Estimates for ideal, clean interfaces

Crystal, Theory, Work of separation [J/m2]
t-HfO₂(001)/rhombohedral NaTmS₂(10-14) junction, ML-r²SCAN+rVV10, 0.7